Estimated by a model fitted to DFT

{"compound": "C54 TiSi2", "system": "W_Si bound to a nearest-neighbour Si vacancy", "method": "ML-predicted r2SCAN", "energy barrier for diffusion (excluding formation) [eV]": 1.71}
{"compound": "bixbyite Y2O3", "system": "H_i interstitial beside a Be_i interstitial", "method": "ML-predicted HSE06", "binding energy of the pair in charge state +3 [eV]": -0.48}
{"compound": "monoclinic ZrO2", "space_group": "P21/c", "system": "Ca_Zr-Fe_Zr complex", "method": "estimated HSE06", "fixed-charge binding energy (q = -2) [eV]": 0.39}
{"compound": "α-Al2O3", "system": "nearest-neighbour pair of C at a site normally held by O and the Fe interstitial", "method": "estimated HSE06", "pair binding energy for a Fermi level at the valence band's top [eV]": -4.27}
{"compound": "zinc-blende InP", "system": "first-neighbour pair formed by the Be_In substitutional defect and a single Ga atom replacing P", "method": "estimated HSE06", "stabilization energy of the pair in Be_In(-1) + Ga_P(+2) → Be_In–Ga_P(+1) [eV]": 1.33}
{"compound": "monoclinic HfO2", "system": "nearest-neighbor pair of a N_i interstitial and a Si atom occupying an O site", "method": "ML-estimated HSE06", "remark": "shallow levels aren't counted", "location of ε(-1/-3) above the valence band edge [eV]": 4.21}
{"compound": "β-Si3N4", "system": "Sn_Si-Na_i complex", "method": "estimated HSE06", "remark": "shallow levels aren't counted", "ε(-1/-3) above the valence band maximum [eV]": 5.62}
{"compound": "hexagonal La2O3", "system": "Re_La substitution beside calcium in place of one lanthanum atom", "method": "surrogate HSE06", "remark": "shallow levels aren't counted", "transition level for -4/-5 relative to the VBM [eV]": 5.23}
{"compound": "Si", "system": "interstitial Ag atoms in charge state 0, diamond-cubic", "method": "estimated r2SCAN", "rate-limiting migration barrier [eV]": 0.37}
{"compound": "ZnTe", "system": "0 state of Ge(Zn) diffusing via V(Zn), zinc-blende", "method": "surrogate r2SCAN", "migration barrier [eV]": 1.61}
{"compound": "wurtzite AlN", "space_group": "P63mc", "system": "Ca in place of one Al atom paired with In at an Al site", "method": "ML-estimated HSE06", "remark": "shallow levels aren't counted", "transition level for +1/0 relative to the VBM [eV]": 0.49}
{"compound": "cubic BN", "system": "interstitial Mn atom next to the H interstitial", "method": "ML-predicted HSE06", "binding energy (positive if they attract) (H_i(-1) + Mn_i(0) → H_i–Mn_i(-1)) [eV]": 1.34}
{"compound": "β-Ga2O3", "system": "extra Cl atom between lattice sites and Li substituting for Ga on neighbouring sites", "method": "ML-HSE06", "remark": "shallow levels aren't counted", "location of ε(+1/0) above the valence band edge [eV]": 1.23}
{"compound": "SiC", "space_group": "P63mc", "system": "vacancy-mediated Au diffusion, 4H, on C's site, paired with a vacancy of C, charge +1", "method": "ML-r2SCAN", "migration barrier [eV]": 4.02}
{"compound": "α-quartz GeO2", "space_group": "P3121", "system": "Ga replacing a Ge atom beside C replacing an O atom", "method": "ML-estimated HSE06", "remark": "shallow levels aren't counted", "ε(-1/-2) − E_V [eV]": 5.15}
{"compound": "fluorite CaF2", "system": "potassium atom at an interstitial site beside interstitial potassium", "method": "ML-predicted HSE06", "binding energy of the neutral pair [eV]": 1.16}
{"compound": "anatase (TiO2)", "system": "Hf_Ti-Li_Ti pair", "method": "ML-HSE06", "remark": "shallow levels aren't counted", "position of the -1/-3 level above the VBM [eV]": 1.51}
{"compound": "zinc-blende GaAs", "system": "nearest-neighbour configuration of P occupying one Ga site and the B_Ga substitutional defect", "method": "ML-HSE06", "remark": "shallow levels aren't counted", "+2/+1 ionization level above the VBM [eV]": 0.76}
{"compound": "ZnSe", "system": "substitutional S on the Se sublattice diffusing with a Se vacancy [0], zinc-blende", "method": "surrogate r2SCAN", "migration energy [eV]": 2.2}
{"compound": "wurtzite GaN", "system": "F_i defect paired with Si occupying one N site at nearest-neighbour distance", "method": "surrogate HSE06", "remark": "shallow levels aren't counted", "+5/+4 thermodynamic level (from VBM) [eV]": 0.05}
{"compound": "rutile SnO2", "system": "Sn vacancy and a single Li interstitial on neighbouring sites", "method": "ML-estimated HSE06", "binding energy (Fermi level at mid-gap) [eV]": 1.39}
{"compound": "bixbyite Sc2O3", "system": "Mn on Sc's site next to a vacancy of O", "method": "ML-predicted HSE06", "binding energy for Mn_Sc(+2) + v_O(+2) → Mn_Sc–v_O(+4) [eV]": -0.93}
{"compound": "α-quartz SiO2", "system": "complex of interstitial lithium and a lithium interstitial", "method": "ML-estimated HSE06", "remark": "shallow levels aren't counted", "position of the +2/0 level above the VBM [eV]": 4.97}
{"compound": "IGZO", "space_group": "P2/m, monoclinic", "system": "Ti substituting for Zn neighboring an interstitial vanadium atom, modeled as an ordered alloy", "method": "estimated HSE06", "pairing energy (neutral defects, isolated defects minus complex) [eV]": 0.42}